{"compound": "Ti2Fe3NiPt16", "space_group": "R-3m, no. 166", "method": "ML-r2SCAN", "mean sound speed [km/s]": 2.60}
{"compound": "LaYSe2F2", "space_group": "P4mm, no. 99", "method": "ML-r2SCAN", "mean sound speed [km/s]": 3.04}
{"compound": "LaLuAuGa", "space_group": "F-43m, no. 216", "method": "ML-r2SCAN", "mean sound speed [km/s]": 1.71}
{"compound": "Mg2Sc4ZnAg2C2N", "space_group": "P1, no. 1", "method": "ML-r2SCAN", "mean sound speed [km/s]": 3.82}
{"compound": "Pd7Y", "space_group": "P-1", "method": "ML-r2SCAN", "mean sound speed [km/s]": 2.37}
{"compound": "Sc3AsSe2", "space_group": "C2/m, no. 12", "method": "ML-r2SCAN", "mean sound speed [km/s]": 3.65}
{"compound": "CaMnPd6", "space_group": "P4/mmm, no. 123", "method": "ML-r2SCAN", "mean sound speed [km/s]": 2.36}
{"compound": "Y3ErB13Rh3W", "space_group": "Cm, no. 8", "method": "ML-r2SCAN", "mean sound speed [km/s]": 4.90}
{"compound": "Mn3Mg2", "space_group": "R-3m, no. 166", "method": "ML-r2SCAN", "mean sound speed [km/s]": 3.56}
{"compound": "CuTi2S4", "space_group": "Fd-3m, no. 227", "method": "ML-r2SCAN", "mean sound speed [km/s]": 3.62}
{"compound": "C4H7ONIBr", "space_group": "P-1", "method": "ML-r²SCAN+rVV10", "mean sound speed [km/s]": 1.66}
{"compound": "CeSbO3", "space_group": "R3m, no. 160", "method": "ML-r2SCAN", "mean sound speed [km/s]": 2.21}
{"compound": "Mg2Pd5P2", "space_group": "P4/mmm, no. 123", "method": "ML-r2SCAN", "mean sound speed [km/s]": 2.76}
{"compound": "Ba2Pt2Sn", "space_group": "Immm, no. 71", "method": "ML-r2SCAN", "mean sound speed [km/s]": 1.78}
{"compound": "Sc3ZnHf2", "space_group": "P4/mmm", "method": "ML-r2SCAN", "mean sound speed [km/s]": 2.78}
{"compound": "Ca3CeMg4Mo6O23", "space_group": "Im-3, no. 204", "method": "ML-r²SCAN+U", "mean sound speed [km/s]": 4.66}
{"compound": "Eu2InSbO7", "space_group": "Imma, no. 74", "method": "ML-r2SCAN", "mean sound speed [km/s]": 3.83}
{"compound": "Hf2ZrPt6", "space_group": "P6/mmm, no. 191", "method": "ML-r2SCAN", "mean sound speed [km/s]": 2.38}
{"compound": "Ca7(HAsO4)4(AsO4)2", "space_group": "P-1, no. 2", "method": "ML-r2SCAN", "mean sound speed [km/s]": 3.55}
{"compound": "VPuO4", "space_group": "C2, no. 5", "method": "ML-r2SCAN", "mean sound speed [km/s]": 2.83}
{"compound": "ZrTeO4", "space_group": "Cmmm, no. 65", "method": "ML-r2SCAN", "mean sound speed [km/s]": 3.94}
{"compound": "NbSi7Sb3Mo4Pt3", "space_group": "P4/nmm, no. 129", "method": "ML-r2SCAN", "mean sound speed [km/s]": 3.74}
{"compound": "La2Y3Mn4As10Ir6", "space_group": "I4/mmm, no. 139", "method": "ML-r2SCAN", "mean sound speed [km/s]": 2.63}
{"compound": "ZrMoC2", "space_group": "I4/mmm", "method": "ML-r2SCAN", "mean sound speed [km/s]": 5.58}